Surrogate-model predictions

We ran ML-predicted HSE06 on La on Hf's site next to Li on Hf's site in polar orthorhombic HfO2 (remark: shallow levels aren't counted) and found that its ε(0/-1) referenced to the valence band edge is 1.13 eV.
We ran ML-predicted HSE06 on C on B's site next to Hf on B's site in c-BN (remark: shallow levels aren't counted) and found that its transition level above valence band (-1/-2) is 5.37 eV.
When the nearest-neighbour pair of substitutional In on the Zr site and the N interstitial in monoclinic ZrO2 is calculated with ML-HSE06 (remark: shallow levels aren't counted), the ε(0/-2) referenced to the valence band edge is 2.84 eV.
When B on Si's site next to S on Si's site in 4H-SiC is calculated with ML-estimated HSE06 (remark: shallow levels aren't counted), the 0/-1 charge-state transition energy above the VBM is 2.74 eV.
We ran ML-HSE06 on the Zn-on-Si substitution and the F interstitial side by side in alpha-quartz SiO2 (remark: shallow levels aren't counted) and found that its thermodynamic charge transition level (0/-1) from the valence band is 1.38 eV.
We ran ML-predicted HSE06 on the H interstitial in the first coordination shell of the Nb_Al substitutional defect in α-Al2O3 (remark: shallow levels aren't counted) and found that its transition level above valence band (0/-1) is 6.12 eV.
We ran ML-predicted HSE06 on a complex of fluorine on the oxygen site and a nickel atom at an interstitial site in C-type Sc2O3 (remark: shallow levels aren't counted) and found that its transition level above valence band (+3/+2) is 1.94 eV.
When the Mn_Ga-V_Ga complex in zinc-blende GaAs is calculated with ML-HSE06 (remark: shallow levels aren't counted), the transition level above valence band (-1/-2) is 0.4 eV.
We ran estimated HSE06 on Mg on W's site next to Ti on W's site in 2H-WSe2 in P63/mmc (remark: shallow levels aren't counted) and found that its transition level above valence band (-1/-2) is 0.8 eV.
When Al at a Sn site next to Mn in place of one Sn atom in rutile SnO2 is calculated with ML-estimated HSE06 (remark: shallow levels aren't counted), the thermodynamic +2/+1 level above the valence band is 0.36 eV.
We ran ML-estimated HSE06 on a Mn atom occupying an Al site next to substitutional Zr on the Al sublattice in wurtzite AlN (remark: shallow levels aren't counted) and found that its transition level for 0/-1 relative to the VBM is 4.87 eV.
When substitutional Zn on the Hf site next to Sr on the Si sublattice in HfSiO4 in I41/amd is calculated with surrogate HSE06 (remark: shallow levels aren't counted), the transition level above valence band (+2/+1) is 0.33 eV.
When the 1NN complex of a single Ga interstitial with Na at an interstitial site in β-Ga2O3 is calculated with estimated HSE06 (remark: shallow levels aren't counted), the transition level for +2/0 relative to the VBM is 4.14 eV.
When La substituting for W adjacent to Sn occupying one W site in 2H-WS2 is calculated with ML-HSE06 (remark: shallow levels aren't counted), the transition level above valence band (-2/-3) is 1.3 eV.
When a complex of Cu at a Zr site and a Mg atom occupying a Hf site in HfZrO4 in Pc (an ordered alloy) is calculated with ML-predicted HSE06 (remark: shallow levels aren't counted), the ε(-1/-2) − E_V is 1.53 eV.
When Zn substituting for Ga in the first coordination shell of a single B atom replacing Ga in crystalline InGaZnO4, with Ga and Zn ordered in rows is calculated with surrogate HSE06 (remark: shallow levels aren't counted), the 0/-1 thermodynamic level (from VBM) is 0.84 eV.